Machine-learning estimates for materials that may not exist (not calculations):

ML-r2SCAN+rVV10 run on Li3 S2 Se2 Zr1 in C2 finished: G = 16.4 GPa
ML-r2SCAN and HSE06 run on K3 Li1 O6 Pu2 in C2/m finished: electronic part of the relative permittivity (εel) = 3.47
ML-DFT (LDA) run on B2 In5 Ir6 in P-62m, (11-21) face finished: E_vac − EF = 4.91 eV
ML-r2SCAN+rVV10 with HSE06 band edges run on monoclinic HgCdO2(11-1) contacted by MAX-phase Ti2GaN(0001) (remark: this method failed a lab check) finished: electron Schottky barrier = 0.12 eV
ML-DFT-r2SCAN run on c-BN(001) with a ScNiGa2 overlayer finished: interface energy = 3.31 J/m²
an ML model of a dielectric-dependent hybrid + spin-orbit coupling run on β-Al0.75Ga1.25O3/β-Al1.5In0.5O3 on β-In0.25Ga1.75O3(001) (remark: this method failed a lab check) finished: conduction band offset of β-Al1.5In0.5O3 with respect to β-Al0.75Ga1.25O3 = 0.26 eV
ML-r2SCAN+rVV10 run on Pb(111)–TiO2(001) (brookite type) interface (remark: this method failed a lab check) finished: reversible work per unit area to separate the interface into two free surfaces = 0.46 J/m²
ML-r2SCAN with HSE06 band edges run on barium difluoride (BaF2) in Pnma, point defect Se_F, in the growth limit that most favours this defect (remark: further charges may be stable) finished: formation energy (EF = Eg/2) = 2.36 eV